Properties predicted by machine learning for real and hypothetical materials (not calculations)

According to ML-r2SCAN+rVV10, the cubic YPt₃ (100)/cubic CaO (100) interface (remark: this method failed a lab check) has a work of separation of 1.34 J/m².
According to ML-r2SCAN+rVV10, P6/mmm YCu5(0001) on Pm-3m VTc(110) (remark: this method failed a lab check) has a work of separation of 4.03 J/m².
According to ML-r2SCAN+rVV10, the tetragonal Co₂B (110)/hexagonal PdTe (101̄0) interface (remark: this method failed a lab check) has a work of separation of 2.60 J/m².
At the ML-r2SCAN+rVV10 level, Pm-3m AuZn(111) on Pm-3m YPd3(111) (remark: this method failed a lab check) shows a work of separation of 2.89 J/m².
At the ML-r2SCAN+rVV10 level, Pna21 CdP2(100) on Pnma GeSe(100) (remark: this method failed a lab check) shows a work of separation of 0.51 J/m².
At the ML-r2SCAN+rVV10 level, the orthorhombic BiVO₄ (010)/cubic Mg₂Sn (111) interface (remark: this method failed a lab check) shows a work of separation of 0.92 J/m².
According to ML-r2SCAN+rVV10, the AlB2-type ThNi₂ (101̄1)/tetragonal Cu₂CdGeSe₄ (001) interface (remark: this method failed a lab check) has a work of separation of 2.13 J/m².
According to ML-r2SCAN+rVV10, Fm-3m Au(110) on Pnma NdGaO3(100) (remark: this method failed a lab check) has a work of separation of 1.05 J/m².
At the ML-r2SCAN+rVV10 level, the tetragonal NiSi₃P₄ (102)/monoclinic BiVO₄ (110) interface (remark: this method failed a lab check) shows a work of separation of 0.98 J/m².
At the ML-r2SCAN+rVV10 level, the tetragonal InGaP₂ (100) [zincblende (110)]/cubic RbBr (100) interface (remark: this method failed a lab check) shows a work of separation of 0.23 J/m².
According to ML-r2SCAN+rVV10, the oP₁₀-CrB₄ (100)/tetragonal CuGaS₂ (110) interface (remark: this method failed a lab check) has a work of separation of 2.56 J/m².
According to ML-r2SCAN+rVV10, the wurtz-stannite Cu₂MgSiSe₄ (010)/tetragonal WSi₂ (001) interface (remark: this method failed a lab check) has a work of separation of 1.14 J/m².
According to ML-r2SCAN+rVV10, the monoclinic NbAs₂ (201̄)/cubic Cu₃NbSe₄ (110) interface (remark: this method failed a lab check) has a work of separation of 0.83 J/m².
According to ML-r2SCAN+rVV10, the cubic SrO (100)/cubic TlBr (110) interface (remark: this method failed a lab check) has a work of separation of 0.52 J/m².
At the ML-r2SCAN+rVV10 level, the hexagonal InN (112̄0)/tetragonal CaHCl (001) interface (remark: this method failed a lab check) shows a work of separation of 0.50 J/m².
At the ML-r2SCAN+rVV10 level, I4/mmm Ba4Sb2O(101) on P-1 Mg2V2O7(010) (remark: this method failed a lab check) shows a work of separation of 0.89 J/m².
At the ML-r2SCAN+rVV10 level, the h-YInO₃ (112̄0)/cubic GaAs (111)A interface, fit 3 (remark: this method failed a lab check) shows a work of separation of 1.31 J/m².
According to ML-r2SCAN+rVV10, the tetragonal Pd₄Se (100)/B2 LiTl (100) interface (remark: this method failed a lab check) has a work of separation of 2.95 J/m².
According to ML-r2SCAN+rVV10, the tetragonal TiAlN₂ (001) [rock salt (100)]/zircon-type HfSiO₄ (110) interface (remark: this method failed a lab check) has a work of separation of 1.28 J/m².
According to ML-r2SCAN+rVV10, P63/mmc NiSb(10-11) on R-3m NaYS2(10-14) (remark: this method failed a lab check) has a work of separation of 1.14 J/m².
According to ML-r2SCAN+rVV10, Cmcm ZrSi(010) on Pbcm PbO(100) (remark: this method failed a lab check) has a work of separation of 0.47 J/m².
According to ML-r2SCAN+rVV10, the orthorhombic MoO₃ (100)/orthorhombic MgB₇ (001) interface (remark: this method failed a lab check) has a work of separation of 2.47 J/m².
At the ML-r2SCAN+rVV10 level, the cubic Ca (111)/tetragonal Ba₃TiS₅ (001) interface (remark: this method failed a lab check) shows a work of separation of 1.00 J/m².
At the ML-r2SCAN+rVV10 level, the tetragonal Nb₂₁S₈ (100)/hexagonal AlN (101̄0) interface (remark: this method failed a lab check) shows a work of separation of 2.43 J/m².
According to ML-r2SCAN+rVV10, Fd-3m C(111) on P42/mnm TiO2(100), fit 2 (remark: this method failed a lab check) has a work of separation of 2.66 J/m².
According to ML-r2SCAN+rVV10, the orthorhombic Pd₃Te₂ (010)/rhombohedral Ba₃W₂O₉ (011̄2) interface (remark: this method failed a lab check) has a work of separation of 0.57 J/m².
At the ML-r2SCAN+rVV10 level, the tetragonal InGaSb₂ (100) [zincblende (110)]/cubic ZnTe (110) interface (remark: this method failed a lab check) shows a work of separation of 0.93 J/m².
At the ML-r2SCAN+rVV10 level, Pbcn Mo2C(010) on Cmcm Ta3N5(110) (remark: this method failed a lab check) shows a work of separation of 3.11 J/m².
According to ML-r2SCAN+rVV10, the cubic MgAg (111)/cubic VN (100) interface (remark: this method failed a lab check) has a work of separation of 1.39 J/m².
At the ML-r2SCAN+rVV10 level, the cubic K₂PtCl₆ (111)/monoclinic LaNbO₄ (221̄) interface (remark: this method failed a lab check) shows a work of separation of 0.49 J/m².
At the ML-r2SCAN+rVV10 level, the fcc Cu (111)/orthorhombic FeSe₂ (001) interface (remark: this method failed a lab check) shows a work of separation of 1.83 J/m².
According to ML-r2SCAN+rVV10, the cubic perovskite RbGeI₃ (110)/hexagonal MoS₂ (0001) interface (remark: this method failed a lab check) has a work of separation of 0.15 J/m².